Nominal ML-estimated C11 of YHoZrS5: 110 gigapascals